## GaAsP (43.75% P)/In₀.₂₅Ga₀.₇₅As₀.₃₁₂₅P₀.₆₈₇₅ heterostructure, coherently strained to (001)-oriented GaAs
ML-HSE06 + spin-orbit coupling results
remark: this method failed a lab check
conduction-band edge of In₀.₂₅Ga₀.₇₅As₀.₃₁₂₅P₀.₆₈₇₅ above that of GaAs₀.₅₆₂₅P₀.₄₃₇₅: -0.10 eV

## AlGaSb (62.5% Al)/AlSb heterostructure, coherently strained to (110)-oriented GaSb
ML-HSE06 + spin-orbit coupling results
remark: this method failed a lab check
conduction-band edge of AlSb above that of Al₀.₆₂₅Ga₀.₃₇₅Sb: 0.01 eV

## CdMgTe (18.75% Cd)/HgCdTe (50% Hg) heterostructure, coherently strained to (001)-oriented CdTe
ML-HSE06 + spin-orbit coupling results
remark: this method failed a lab check
conduction-band edge of Hg₀.₅Cd₀.₅Te above that of Cd₀.₁₈₇₅Mg₀.₈₁₂₅Te: -1.36 eV

## Zn₀.₅₆₂₅Cd₀.₄₃₇₅S₀.₁₂₅Se₀.₈₇₅/InP heterostructure, coherently strained to (001)-oriented GaSb
ML-HSE06 + spin-orbit coupling results
remark: this method failed a lab check
conduction-band edge of InP above that of Zn₀.₅₆₂₅Cd₀.₄₃₇₅S₀.₁₂₅Se₀.₈₇₅: -0.08 eV

## CdS/AlAs0.5P0.5 on GaAs0.5P0.5(001)
ML-HSE06 + spin-orbit coupling results
remark: this method failed a lab check
conduction-band edge of AlAs₀.₅P₀.₅ above that of CdS: 0.68 eV

## Ge/Al₀.₅₆₂₅Ga₀.₄₃₇₅As₀.₉₃₇₅Sb₀.₀₆₂₅ heterostructure, coherently strained to (110)-oriented In₀.₃₁₂₅Ga₀.₆₈₇₅P
ML-HSE06 + spin-orbit coupling results
remark: this method failed a lab check
conduction-band edge of Al₀.₅₆₂₅Ga₀.₄₃₇₅As₀.₉₃₇₅Sb₀.₀₆₂₅ above that of Ge: 0.06 eV

## MgSTe (25% Te)/GaSb heterostructure, coherently strained to (001)-oriented In₀.₃₇₅Al₀.₆₂₅Sb
ML-HSE06 + spin-orbit coupling results
remark: this method failed a lab check
conduction-band edge of GaSb above that of MgS₀.₇₅Te₀.₂₅: -0.48 eV

## Ge/Al₀.₇₅Ga₀.₂₅As₀.₃₇₅Sb₀.₆₂₅ heterostructure, coherently strained to (110)-oriented GaAs
ML-HSE06 + spin-orbit coupling results
remark: this method failed a lab check
conduction-band edge of Al₀.₇₅Ga₀.₂₅As₀.₃₇₅Sb₀.₆₂₅ above that of Ge: -0.14 eV

## InAs0.4375P0.5625/GaP0.4375Sb0.5625 on InP(001)
ML-HSE06 + spin-orbit coupling results
remark: this method failed a lab check
conduction-band edge of GaP₀.₄₃₇₅Sb₀.₅₆₂₅ above that of InAs₀.₄₃₇₅P₀.₅₆₂₅: 0.61 eV

## In0.625Ga0.375Sb/Al0.875Ga0.125As0.75Sb0.25 on GaAs(001)
ML-HSE06 + spin-orbit coupling results
remark: this method failed a lab check
conduction-band edge of Al₀.₈₇₅Ga₀.₁₂₅As₀.₇₅Sb₀.₂₅ above that of In₀.₆₂₅Ga₀.₃₇₅Sb: 0.33 eV

## GaAs/In0.75Al0.25P on GaAs(110)
ML-HSE06 + spin-orbit coupling results
remark: this method failed a lab check
conduction-band edge of In₀.₇₅Al₀.₂₅P above that of GaAs: 0.17 eV

## InGaAs (81.25% In)/AlAsSb (6.25% Sb) heterostructure, coherently strained to (001)-oriented InP
ML-HSE06 + spin-orbit coupling results
remark: this method failed a lab check
conduction-band edge of AlAs₀.₉₃₇₅Sb₀.₀₆₂₅ above that of In₀.₈₁₂₅Ga₀.₁₈₇₅As: 0.77 eV

## InAsP (56.25% P)/InP heterostructure, coherently strained to (001)-oriented InAs
ML-HSE06 + spin-orbit coupling results
remark: this method failed a lab check
conduction-band edge of InP above that of InAs₀.₄₃₇₅P₀.₅₆₂₅: 0.20 eV

## ZnSSe (56.25% Se)/AlAsP (50% P) heterostructure, coherently strained to (110)-oriented MgS₀.₈₇₅Se₀.₁₂₅
ML-HSE06 + spin-orbit coupling results
remark: this method failed a lab check
conduction-band edge of AlAs₀.₅P₀.₅ above that of ZnS₀.₄₃₇₅Se₀.₅₆₂₅: 0.11 eV

## CdMgTe (18.75% Cd)/CdTe heterostructure, coherently strained to (110)-oriented GaSb
ML-HSE06 + spin-orbit coupling results
remark: this method failed a lab check
conduction-band edge of CdTe above that of Cd₀.₁₈₇₅Mg₀.₈₁₂₅Te: -0.63 eV

## InAlN (6.25% In)/AlGaN (31.25% Al) heterostructure, coherently strained to (0001)-oriented GaN
ML-HSE06 + spin-orbit coupling results
remark: this method failed a lab check
conduction-band edge of Al₀.₃₁₂₅Ga₀.₆₈₇₅N above that of In₀.₀₆₂₅Al₀.₉₃₇₅N: -0.64 eV

## InGaAs (75% In)/GaAsSb (93.75% Sb) heterostructure, coherently strained to (110)-oriented In₀.₅Al₀.₅As
ML-HSE06 + spin-orbit coupling results
remark: this method failed a lab check
conduction-band edge of GaAs₀.₀₆₂₅Sb₀.₉₃₇₅ above that of In₀.₇₅Ga₀.₂₅As: 0.74 eV

## ZnCdSe (56.25% Zn)/InAlAs (50% In) heterostructure, coherently strained to (001)-oriented InP
ML-HSE06 + spin-orbit coupling results
remark: this method failed a lab check
conduction-band edge of In₀.₅Al₀.₅As above that of Zn₀.₅₆₂₅Cd₀.₄₃₇₅Se: 0.28 eV

## In₀.₈₁₂₅Al₀.₁₈₇₅As₀.₄₃₇₅P₀.₅₆₂₅/In₀.₃₁₂₅Ga₀.₆₈₇₅P₀.₁₂₅Sb₀.₈₇₅ heterostructure, coherently strained to (001)-oriented InP
ML-HSE06 + spin-orbit coupling results
remark: this method failed a lab check
conduction-band edge of In₀.₃₁₂₅Ga₀.₆₈₇₅P₀.₁₂₅Sb₀.₈₇₅ above that of In₀.₈₁₂₅Al₀.₁₈₇₅As₀.₄₃₇₅P₀.₅₆₂₅: 0.31 eV

## Ge/SiGe (93.75% Ge) heterostructure, coherently strained to (001)-oriented Si
ML-HSE06 + spin-orbit coupling results
remark: this method failed a lab check
conduction-band edge of Si₀.₀₆₂₅Ge₀.₉₃₇₅ above that of Ge: -0.03 eV

## InGaAs (93.75% In)/InGaAs (50% In) heterostructure, coherently strained to (001)-oriented In₀.₇₅Al₀.₂₅As
ML-HSE06 + spin-orbit coupling results
remark: this method failed a lab check
conduction-band edge of In₀.₅Ga₀.₅As above that of In₀.₉₃₇₅Ga₀.₀₆₂₅As: 0.14 eV

## SiGe (90.625% Ge)/Hg₀.₄₃₇₅Zn₀.₄₃₇₅Cd₀.₁₂₅S heterostructure, coherently strained to (110)-oriented Ge
ML-HSE06 + spin-orbit coupling results
remark: this method failed a lab check
conduction-band edge of Hg₀.₄₃₇₅Zn₀.₄₃₇₅Cd₀.₁₂₅S above that of Si₀.₀₉₃₇₅Ge₀.₉₀₆₂₅: -0.65 eV

## In0.4375Ga0.5625As/GaAs on GaAs(110)
ML-HSE06 + spin-orbit coupling results
remark: this method failed a lab check
conduction-band edge of GaAs above that of In₀.₄₃₇₅Ga₀.₅₆₂₅As: 0.27 eV

## In₀.₀₆₂₅Ga₀.₉₃₇₅As₀.₁₈₇₅Sb₀.₈₁₂₅/AlGaP (6.25% Al) heterostructure, coherently strained to (001)-oriented GaSb
ML-HSE06 + spin-orbit coupling results
remark: this method failed a lab check
conduction-band edge of Al₀.₀₆₂₅Ga₀.₉₃₇₅P above that of In₀.₀₆₂₅Ga₀.₉₃₇₅As₀.₁₈₇₅Sb₀.₈₁₂₅: -0.30 eV

## Al0.5625Ga0.4375As0.8125P0.1875/Zn0.125Cd0.875S on Ge(110)
ML-HSE06 + spin-orbit coupling results
remark: this method failed a lab check
conduction-band edge of Zn₀.₁₂₅Cd₀.₈₇₅S above that of Al₀.₅₆₂₅Ga₀.₄₃₇₅As₀.₈₁₂₅P₀.₁₈₇₅: -0.89 eV

## InAlP (56.25% In)/In₀.₃₇₅Al₀.₃₁₂₅Ga₀.₃₁₂₅As heterostructure, coherently strained to (110)-oriented In₀.₃₇₅Ga₀.₆₂₅P
ML-HSE06 + spin-orbit coupling results
remark: this method failed a lab check
conduction-band edge of In₀.₃₇₅Al₀.₃₁₂₅Ga₀.₃₁₂₅As above that of In₀.₅₆₂₅Al₀.₄₃₇₅P: -0.10 eV

## AlAsP (43.75% P)/ZnSeTe (18.75% Te) heterostructure, coherently strained to (001)-oriented GaAs
ML-HSE06 + spin-orbit coupling results
remark: this method failed a lab check
conduction-band edge of ZnSe₀.₈₁₂₅Te₀.₁₈₇₅ above that of AlAs₀.₅₆₂₅P₀.₄₃₇₅: 0.13 eV

## Al0.8125Ga0.1875As/In0.4375Ga0.5625P on In0.045Ga0.955As(001)
ML-HSE06 + spin-orbit coupling results
remark: this method failed a lab check
conduction-band edge of In₀.₄₃₇₅Ga₀.₅₆₂₅P above that of Al₀.₈₁₂₅Ga₀.₁₈₇₅As: -0.05 eV

## Al₀.₀₆₂₅Ga₀.₉₃₇₅As₀.₆₂₅P₀.₃₇₅/AlAsP (37.5% P) heterostructure, coherently strained to (001)-oriented InP
ML-HSE06 + spin-orbit coupling results
remark: this method failed a lab check
conduction-band edge of AlAs₀.₆₂₅P₀.₃₇₅ above that of Al₀.₀₆₂₅Ga₀.₉₃₇₅As₀.₆₂₅P₀.₃₇₅: -0.01 eV

## InAlP (50% In)/GaAsP (43.75% P) heterostructure, coherently strained to (001)-oriented GaAs
ML-HSE06 + spin-orbit coupling results
remark: this method failed a lab check
conduction-band edge of GaAs₀.₅₆₂₅P₀.₄₃₇₅ above that of In₀.₅Al₀.₅P: 0.11 eV

## Al0.125Ga0.875As/Al0.0625Ga0.9375As on GaAs(001)
ML-HSE06 + spin-orbit coupling results
remark: this method failed a lab check
conduction-band edge of Al₀.₀₆₂₅Ga₀.₉₃₇₅As above that of Al₀.₁₂₅Ga₀.₈₇₅As: -0.05 eV

## InGaP (50% In)/Al₀.₆₈₇₅Ga₀.₃₁₂₅As₀.₆₈₇₅Sb₀.₃₁₂₅ heterostructure, coherently strained to (001)-oriented GaAs
ML-HSE06 + spin-orbit coupling results
remark: this method failed a lab check
conduction-band edge of Al₀.₆₈₇₅Ga₀.₃₁₂₅As₀.₆₈₇₅Sb₀.₃₁₂₅ above that of In₀.₅Ga₀.₅P: 0.05 eV